Calculated results with some random noise added

* cubic Y2O3 (space group Ia-3), Ca on Y's site next to interstitial H: approximate HSE06 (+/0) thermodynamic transition level above the valence band edge 0.47 eV
* alpha-Al2O3 (space group R-3c), vacancy of O next to a vacancy of O: approximate HSE06 (+/0) thermodynamic transition level above the valence band edge 4.51 eV
* hafnium oxide (space group Pca21), oxygen vacancy defect (VO): approximate HSE06 (0/-) thermodynamic transition level above the valence band edge 5.41 eV
* α-quartz silica, complex formed by substitutional arsenic on the silicon site and substitutional aluminum on the silicon site (AsSi–AlSi): approximate HSE06 (+/0) thermodynamic transition level above the valence band edge 0.57 eV
* β-Ga2O3 (space group C2/m), Li on Ga's site next to a vacancy of O: approximate HSE06 (0/2-) thermodynamic transition level above the valence band edge 3.31 eV
* 4H-silicon carbide, complex formed by substitutional vanadium on the silicon site and substitutional gallium on the silicon site: approximate HSE06 (0/-) thermodynamic transition level above the valence band edge 1.57 eV
* ordered Hf0.5Zr0.5O2 (space group Pc), complex formed by substitutional lanthanum on the hafnium site and substitutional fluorine on the oxygen site (LaHf–FO), an ordered alloy: approximate HSE06 (0/-) thermodynamic transition level above the valence band edge 5.19 eV